an ML model of a dielectric-dependent hybrid+SOC gives the interface of β-Ga0.5Al1.5O3 with β-Al0.5In0.25Ga1.25O3 (substrate: β-Al0.5Ga1.5O3(−201)) (remark: this method failed a lab check) a hole barrier from the first layer into the second of -0.56 eV.